Values estimated by a neural network for materials that may not exist (not calculations).

1. single-layer WSe2/IrO2(110) interface: ML-r2SCAN+rVV10 work per unit area to rigidly separate the interface 0.5 J m-2
2. single-layer α-In2Se3 (octahedral In down)/NbSe2 interface: ML-r2SCAN+rVV10 work per unit area to rigidly separate the interface 0.2 J m-2